Task: estimate the ML-r2SCAN+rVV10 with HSE06 band edges result for Cmme Pb2OClF(111) on P21/c LaVO4(010).
Answer: VBM of Pb2OClF relative to LaVO4 1.56 eV

Q: What does ML-r2SCAN+rVV10 with HSE06 band edges give for Pm-3m KMgF3(100) on Pmn21 Ag3SbS4(110)?
A: The VBM of KMgF3 relative to Ag3SbS4 is -3.47 eV.

Q: What does ML-r2SCAN+rVV10 with HSE06 band edges give for Te(10-10) grown on MgCl2(0001)?
A: The VBM of Te relative to MgCl2 is 4.40 eV.

Task: estimate the ML-r2SCAN+rVV10 with HSE06 band edges result for CdGeAs2(100) grown on GaP(100), fit 2.
Answer: VBM of CdGeAs2 relative to GaP 0.49 eV

Q: What does ML-r2SCAN+rVV10 with HSE06 band edges give for ZrCoBi(110) grown on BaSnF6(10-10)?
A: The VBM of ZrCoBi relative to BaSnF6 is 6.38 eV.

Q: What does ML-r2SCAN+rVV10 with HSE06 band edges give for F-43m CdTe(110) on Fddd RuAl2(111)?
A: The VBM of CdTe relative to RuAl2 is -1.35 eV.

Task: estimate the ML-r2SCAN+rVV10 with HSE06 band edges result for ZnF2(110) grown on ErNiSb(110), fit 2 (remark: 4f levels left out).
Answer: VBM of ZnF2 relative to ErNiSb -5.12 eV

Q: What does ML-r2SCAN+rVV10 with HSE06 band edges give for P21/c LaTaO4(001) on P6222 CrSi2(10-10)?
A: The VBM of LaTaO4 relative to CrSi2 is -3.76 eV.